Estimated by a model fitted to DFT

[surrogate HSE06] silicon, As on Si's site next to interstitial Cu: energy gain upon As_Si(+1) + Cu_i(0) → As_Si–Cu_i(+1) = 0.04 eV
[estimated HSE06] litharge-type SnO, interstitial lithium beside carbon on the tin site: Fermi-level-dependent binding energy at the valence band's top = 0.29 eV
[ML-predicted HSE06] wurtzite ZnO, Si_Zn-Li_i pair: binding energy (positive if they attract) (Si_Zn(+2) + Li_i(+1) → Si_Zn–Li_i(+3)) = -1.03 eV
[ML-HSE06] α-Al2O3, Mg on Al's site next to Si on O's site: E_B (neutral) = 3.11 eV
[surrogate HSE06] wurtzite AlN [P63mc], one Fe atom in place of a host Al atom and Na occupying one Al site on neighbouring sites: stabilization energy of the pair in Fe_Al(-1) + Na_Al(-2) → Fe_Al–Na_Al(-3) = -0.95 eV
[ML-HSE06] rutile TiO2, F-on-O substitution and the Be_i defect on neighbouring sites: binding energy (positive if they attract) (Fermi level at the host's own trapped hole's level) = -0.04 eV
[estimated HSE06] rutile GeO2, Na_Ge-Sr_Ge pair: binding energy (positive if they attract) (Na_Ge(-1) + Sr_Ge(0) → Na_Ge–Sr_Ge(-1)) = 2.32 eV
[ML-estimated HSE06] β-Ga2O3, La-on-Ga substitution immediately neighbouring the H_i defect: defect-pair binding energy for La_Ga(+1) + H_i(+1) → La_Ga–H_i(+2) = -0.06 eV
[estimated HSE06] α-quartz SiO2 [P3221], nearest-neighbor pair of an extra, interstitial sodium atom and a lithium interstitial: neutral-state association energy = 3.48 eV
[surrogate HSE06] tetragonal SrTiO3, complex of K on the Ti sublattice and a vacancy left by a missing Sr atom at nearest-neighbour separation: neutral complex dissociation energy = 1.31 eV
[ML-HSE06] wurtzite GaN, nearest-neighbour pair of one F atom in an interstitial position and one Cu atom in an interstitial position: charge-conserving binding energy for Cu_i(+1) + F_i(0) → Cu_i–F_i(+1) = 1.19 eV
[ML-predicted HSE06] diamond-cubic Ge [Fd-3m], interstitial manganese beside antimony on the germanium site: binding energy (positive if they attract) (Fermi level at the valence band's top) = -0.4 eV
[ML-estimated HSE06] cassiterite (SnO2), Cr at an interstitial site adjacent to interstitial H: energy lowering upon pairing, Cr_i(+1) + H_i(+1) → Cr_i–H_i(+2) = -0.14 eV
[surrogate HSE06] Hf0.5Zr0.5O2 in hafnia's polar orthorhombic form, with Hf and Zr in alternate (001) planes, Ge_Hf-Sr_Hf complex: pair binding energy for a Fermi level at mid-gap = 0.48 eV
[surrogate HSE06] β-Si3N4, first-neighbour pair formed by K substituting for Si and substitutional C on the Si site: binding energy for E_F pinned at the conduction band's bottom = -1.17 eV
[estimated HSE06] zinc-blende SiGe [F-43m], Cd_Ge substitutional defect in the first coordination shell of P at a site normally held by Si, an ordered alloy: binding energy (positive if they attract) (between neutral defects) = 1.8 eV
[estimated HSE06] zinc-blende GaAs, Ag replacing a Ga atom paired with a Mo atom occupying a Ga site: binding energy (positive if they attract) (Ag_Ga(-2) + Mo_Ga(+1) → Ag_Ga–Mo_Ga(-1)) = 0.65 eV
[ML-predicted HSE06] crystalline InGaZnO4, with Ga and Zn ordered in rows, complex of N in place of one O atom and Sr replacing a Zn atom: binding energy (positive if they attract) (Fermi level at the valence band's top) = -0.12 eV
[estimated HSE06] HfO2 [Pca21], Hf at an O site next to W substituting for Hf: binding energy (positive if they attract) (Hf_O(0) + W_Hf(0) → Hf_O–W_Hf(0)) = 2.13 eV
[ML-predicted HSE06] monoclinic ZrO2, W atom occupying a Zr site beside a Lu_Zr substitution: energy lowering upon pairing, Lu_Zr(-1) + W_Zr(+1) → Lu_Zr–W_Zr(0) = 0.33 eV
[estimated HSE06] cuprite Cu2O, substitutional Mn on the Cu sublattice paired with a H_i interstitial: binding energy for Mn_Cu(0) + H_i(0) → Mn_Cu–H_i(0) = 0.88 eV
[surrogate HSE06] zinc-blende AlAs [F-43m], extra H atom between lattice sites as a nearest neighbour of a vacant Al site: binding energy (positive if they attract) (v_Al(-1) + H_i(-1) → v_Al–H_i(-2)) = 1.8 eV
[ML-estimated HSE06] 2H-WSe2 [P63/mmc], Sc on the W site beside O on the Se site: association energy for O_Se(0) + Sc_W(-2) → O_Se–Sc_W(-2) = 0.6 eV
[estimated HSE06] zinc-blende GaSb, C_Sb-Cl_Sb pair: reaction energy gain for C_Sb(-1) + Cl_Sb(0) → C_Sb–Cl_Sb(-1) = 0.18 eV
[surrogate HSE06] zinc-blende ZnS, 1NN complex of Ag at a site normally held by Zn with substitutional C on the S site: reaction energy gain for Ag_Zn(0) + C_S(+2) → Ag_Zn–C_S(+2) = 1.31 eV
[ML-HSE06] bixbyite In2O3, nearest-neighbour pair of the Mn-on-In substitution and the Te_O substitutional defect: binding energy for Mn_In(0) + Te_O(+2) → Mn_In–Te_O(+2) = 1.03 eV
[ML-estimated HSE06] In0.5Ga0.5As, with In and Ga in alternate (001) planes (the real alloy is mostly random), Fe on Ga's site next to a vacancy of Ga: equilibrium binding energy at the conduction band's bottom = -0.18 eV
[estimated HSE06] fluorite CaF2, complex of C in place of one F atom and an O atom occupying a F site: pair binding energy at total charge -1 = 0.95 eV
[surrogate HSE06] hexagonal La2O3 [P-3m1], Ta on La's site next to interstitial F: binding energy (positive if they attract) (Ta_La(+1) + F_i(-1) → Ta_La–F_i(0)) = 0.53 eV
[estimated HSE06] 4H-SiC, interstitial chromium beside substitutional nitrogen on the silicon sublattice: binding energy for N_Si(0) + Cr_i(+1) → N_Si–Cr_i(+1) = 2.22 eV
[ML-predicted HSE06] rhombohedral LaAlO3, C on the La sublattice with Li on the La sublattice as its nearest neighbour: energy lowering upon pairing, C_La(+1) + Li_La(-1) → C_La–Li_La(0) = 1.06 eV
[surrogate HSE06] wurtzite BeO [P63mc], K interstitial and the Ca_Be substitutional defect on neighbouring sites: energy gain upon Ca_Be(-2) + K_i(-1) → Ca_Be–K_i(-3) = 0.81 eV